Estimates, from a fitted model

For each compound: ML-estimated Debye temperature [kelvin]; ML-estimated melting point T_m [K]
NaV₂Sb₂Te₂Cl₂ = 183 990
Mo₀.₉₅Ta₀.₀₅ = 446 2758
NbIr1.7Rh0.3B2 = 297 1949
Cr₂ScN (No. 194) = 558 1984
MnIrCd₃ = 209 1077
SrGeP (P4/nmm) = 301 1431
Rb₃NaRu₄C₁₂ = 283 1250
Dy₂Al₄Ge₆C = 328 1184
TeSb = 172 846
Sr₀.₂La₀.₈Cu₀.₉₇Sb₂ = 232 1408
PrPd3Pt9 = 243 1895
PrMgCu4 = 280 1106
NbPb₀.₁Al₀.₉Ni₂ = 267 1723
Mn₂Al = 576 1540
Ba₀.₈₅S₀.₇Ir₃.₃As₁₂ = 310 1500
ErFeNi₅Pt₆ = 287 1638